YCaInS3 [Cmcm, #63] | ML-hybrid DFT (HSE06) | predicted energy band gap: 2.2 eV
OV2C2 [Immm, #71], (011)-oriented surface | an ML model of the study of adsorption in HSE06 (starting from r2SCAN+rVV10's structures) | HSE06 adsorption energy of NH3: -1.1 eV
Y2Ca2In [P4/mbm, #127], (201)-oriented surface | ML-DFT (r2SCAN) | electron work function: 3.1 eV
HfRhIr [P63/mmc], (10-12) surface | ML-DFT (r2SCAN) | N adsorption energy (r2SCAN): -1.1 eV
CsSbO3 [Pnma], interstitial Sb | ML-hybrid DFT (HSE06) (remark: further charges may be stable) | trap level Et − Ev (+/0): 3.5 eV
Al6Cu2Ge3Pd7Ru2 [P2_1/m, #11] | ML-DFT (r2SCAN) | K0: 165 GPa
Sr3Mn3Nb3Zn3TeO24 [P-3, #147] | ML-DFT (r2SCAN) | formation energy: -2.3 eV atom⁻¹
non-crystalline Ti29.6Al4.4O65.9 | ML-r2SCAN+rVV10 (remark: a learned potential made the glass) | volumetric mass density: 3.8 g cm⁻³